crystal, space group, case, theory, change in total supercell magnetisation on introducing a vacancy [μ_B]
Ag2Ga2TeSe3, C2, neutral Se vacancy, ML-r2SCAN+rVV10, 0.00